Surrogate-model predictions (not calculations)

With ML-r2SCAN, we obtain for Y3CoAu (Cmcm) a rigidity modulus of 29.6 GPa.

With ML-r2SCAN+rVV10 with HSE06 band edges, we obtain for substitutional Dy on the Ga site in ordered GaSb0.75As0.25 (P-43m) (in the growth environment that most promotes this defect) (remark: further charges may be stable) a defect formation enthalpy with the Fermi energy at midgap of 2.30 eV.

Calculations on strontium monocarbide (SrC) (C2/m) with ML-r2SCAN yield an average linear thermal expansion coefficient at room temperature of 15.6 10⁻⁶/K.

Calculations on Cs24Pr7LuSb16O48 (P-3m1) with ML-HSE06 (remark: 4f levels left out) yield a predicted energy gap of 3.90 eV.

Calculations on a neutral S vacancy in BaMgZnS3 (Pmn21) (S-rich limit) with ML-r2SCAN+rVV10 yield an E_f of 3.77 eV.

With ML-r2SCAN with HSE06's shift, we obtain for amorphous Ge0.53Te0.34Se0.07As0.06 (remark: a learned potential made the glass; this method failed a lab check) a predicted band gap energy by the Tauc method of 0.36 eV.

Calculations on Pd(111) bonded to Mo2N(100) with ML-r2SCAN+rVV10 (remark: this method failed a lab check) yield an interfacial cleavage energy of 3.75 J m-2.

With ML-r2SCAN, we obtain for TiMnCu2Ir8Pt4 (Cmmm) a plasma energy ħω_p of 3.95 eV.

With ML-r2SCAN+rVV10 with HSE06 band edges, we obtain for orthorhombic RuB2(110) on orthorhombic Ag3AsS4(010) (remark: this method failed a lab check) an n-type SBH of 0.59 eV.

Calculations on vacancy-mediated Li self-diffusion in RbLiMo3O10 (Pnma) (ion charge: 1, path: the easiest) with ML-HSE06 on a learned potential's paths yield a migration barrier of 1.16 eV.

Calculations on Y4SbAsTe2 (Pmm2) with ML-r2SCAN+rVV10 yield a plasma energy ħω_p of 3.64 eV.

With ML-r2SCAN, we obtain for a neutral Zn vacancy in Ba3Os3Zn2 (Cmcm) (Zn-rich limit) an E_f of 1.12 eV.

With ML-r2SCAN, we obtain for ordered Ta0.5Nb0.5Si2 (Amm2) (remark: without LO-TO splitting) a top zone-centre optical mode of 432 cm-1.

With ML-r2SCAN+rVV10, we obtain for an Y(10-10) contact to ML PtTe2 a Wad (unrelaxed) of 2.87 J m-2.

With ML-r2SCAN, we obtain for the (112) surface of Ba2AuBi (P4/mmm) a γ_surf of 0.47 J m-2.

With ML-r2SCAN+rVV10, we obtain for Rb3Te2Bi2 (Cmce) a bulk modulus of 17.1 GPa.

With ML-r2SCAN+rVV10 with HSE06 band edges, we obtain for a rhombohedral BaTiO3(11-20)/tetragonal ZnSnP2(101) heterostructure an Ev(film) - Ev(substrate) of -2.95 eV.

Calculations on KW3Te3 (P2) with ML-r2SCAN yield an average linear thermal expansion coefficient at room temperature of 16.5 10⁻⁶/K.

Calculations on Sr2PuO4 (I41/acd) with ML-HSE06 yield an electronic part of the relative permittivity (εel) of 3.70.

With ML-r2SCAN+rVV10 with HSE06 band edges, we obtain for Cu(111) bonded to HfSiO4(100) an n-type SBH of 2.67 eV.

With ML-r2SCAN, we obtain for Ho3BiO6 (R-3) a direction-averaged phonon thermal conductivity of the isotopically pure crystal at room temperature from the Boltzmann transport equation with r2SCAN of 3.2 W m-1 K-1.

With ML-r2SCAN+rVV10, we obtain for Al2O2Te (P21/m) a predicted energy gap of 1.18 eV.

Calculations on Pm-3m LaMg(100) on I4/mmm Sr3Ti2O7(001) with ML-r2SCAN+rVV10 with HSE06 band edges (remark: this method failed a lab check) yield an n-type SBH of 0.02 eV.

With ML-r2SCAN, we obtain for BaNi3S3 (P63/m) a rigidity modulus of 27.4 GPa.

Calculations on Pu3TiMn5S12O4 (P-1) with ML-r2SCAN yield a predicted energy gap of 0.00 eV.

Calculations on a (100)-oriented surface of magnesium cyanamide (MgCN2) (Pna21) (from the bulk band edges) with ML-HSE06 yield an E_vac − E_VBM of 6.28 eV.

With ML-HSE06, we obtain for TiIrSe4 (Pmn21) a predicted energy gap of 0.00 eV.

With ML-r2SCAN+U, we obtain for V4InB6F27 (Pnma) an electron effective mass m* of 19.8 m0.

Calculations on the (100) surface of Cu3P (Pm-3m) with ML-r2SCAN yield a work function Φ of 4.81 eV.

With ML-r2SCAN+rVV10, we obtain for ordered SrIn0.5Ga1.5SnS6 (P2) an electron effective mass m* of 0.55 m0.

With ML-r2SCAN+rVV10, we obtain for the tetragonal LiOH(001)/tetragonal LaCuOS(001) interface (remark: this method failed a lab check) a work of separation (WoS) of 0.65 J m-2.

With ML-HSE06, we obtain for a (10-1)-oriented surface of CuInZrS3 (P21/m) (from the bulk band edges) an E_vac − E_VBM of 4.88 eV.